# Learned estimates of DFT results for materials that may not exist (not simulated directly)

[ML-r²SCAN] rhombohedral Ta2CSb2 [R-3m, rhombohedral] (remark: without LO-TO splitting): highest-frequency Γ mode without LO–TO splitting = 611 cm-1
[ML-r²SCAN] monoclinic barium silver scandium sulfide (BaAgScS3) [P2_1/m, monoclinic] (remark: without LO-TO splitting): highest-frequency Γ mode without LO–TO splitting = 317 cm-1
[ML-r2SCAN+U] SrV3O8 [C2/c] (remark: without LO-TO splitting): highest-frequency Γ mode without LO–TO splitting = 990 cm-1
[ML-r²SCAN] hexagonal lithium platinum germanide (LiPtGe) [P6_3/mmc, hexagonal] (remark: without LO-TO splitting): highest-frequency Γ mode without LO–TO splitting = 355 cm-1
[ML-r²SCAN] YPd2Al2 [I4/mmm] (remark: without LO-TO splitting): highest-frequency Γ mode without LO–TO splitting = 331 cm-1
[ML-r2SCAN+U] Bi2MnO4 [Imm2] (remark: without LO-TO splitting): highest-frequency Γ mode without LO–TO splitting = 564 cm-1
[ML-r²SCAN] cubic strontium platinum oxide (Sr2Pt3O9) [I23, cubic] (remark: without LO-TO splitting): highest-frequency Γ mode without LO–TO splitting = 657 cm-1
[ML-r²SCAN] monoclinic Cs-K-Zn-Sn compound CsK3Zn2Sn2 [Pm, monoclinic] (remark: without LO-TO splitting): highest-frequency Γ mode without LO–TO splitting = 234 cm-1
[ML-r2SCAN+rVV10] CsMg2InSe4 [I-42m] (remark: without LO-TO splitting): highest-frequency Γ mode without LO–TO splitting = 293 cm-1
[ML-r²SCAN] La2ScVSiO9 [P-1] (remark: without LO-TO splitting): highest-frequency Γ mode without LO–TO splitting = 986 cm-1
[ML-r2SCAN+rVV10] AlAsSe3S [P1] (remark: without LO-TO splitting): highest-frequency Γ mode without LO–TO splitting = 433 cm-1
[ML-r2SCAN+rVV10] triclinic K2Ga2GeTeSe3 [P1, triclinic] (remark: without LO-TO splitting): highest-frequency Γ mode without LO–TO splitting = 274 cm-1
[ML-r²SCAN] DyMg2ScTa3In3O14 [C2/c] (remark: without LO-TO splitting): highest-frequency Γ mode without LO–TO splitting = 838 cm-1
[ML-r²SCAN] Ca4Al2Si2O11 [C2] (remark: without LO-TO splitting): highest-frequency Γ mode without LO–TO splitting = 1032 cm-1
[ML-HSE06] triclinic potassium cerium oxide (K2Ce12O25) [P1, triclinic] (remark: without LO-TO splitting): highest-frequency Γ mode without LO–TO splitting = 672 cm-1
[ML-r2SCAN+rVV10] tetragonal Ag2BeSiO4 [I-4, tetragonal] (remark: without LO-TO splitting): highest-frequency Γ mode without LO–TO splitting = 910 cm-1